compound; method; remark; modulus of elasticity [GPa]
melt-quenched amorphous Mo₀.₇₈Sr₀.₁₂Al₀.₀₇N₀.₀₃; ML-r2SCAN; "a learned potential made the glass; the modulus is about 15% above a fully relaxed glass's"; 98